Machine-learning estimates for real and hypothetical materials (not calculations):

ML-r²SCAN+rVV10 run on BaAg2Te2Se6 (P-1), point defect V_Se^×, Se-rich regime finished: ΔE_f = 0.71 eV